ML-r²SCAN+rVV10 gives a neutral Li vacancy in RbLiS in Amm2 (Li-rich) a ΔEf of 3.03 eV. ML-r²SCAN+rVV10 gives nickel (001) on a Ta-terminated aluminium diboride-type tantalum diboride (0001) substrate (remark: this method failed a lab check) an interfacial cleavage energy of 5.77 J/m2. ML-r²SCAN gives the (013) surface of Mg6Ge2Si in Immm a surface energy γ of 0.71 J/m2. ML-r²SCAN with HSE06 band edges predicts that Al substituting for Mg (AlMg) in norsethite barium magnesium carbonate in R-3c, no. 167 (under the most favorable growth conditions for the defect) (remark: further charges may be stable) has an E_form (EF at midgap) of 0.62 eV. ML-r²SCAN predicts that monoclinic La3Pt2Au4 in C2/m, no. 12 has a bulk modulus B0 of 92 GPa. ML-HSE predicts that Si0.96La0.04OxNy glass (N/(N+O) = 0.15) (remark: a learned potential made the glass) has a predicted electronic band gap taking tail states into account of 4.84 eV. ML-r²SCAN predicts that Cl in Al at 550 K has a Gibbs energy of GB segregation of -1.41 eV. ML-HSE06+SOC predicts that the interface of InAlN (In content 25%) with AlGaN (Al content 68.75%), strained to GaN (0001) (remark: this method failed a lab check) has a valence band offset ΔEv (positive if lower in the second layer) of 0.21 eV.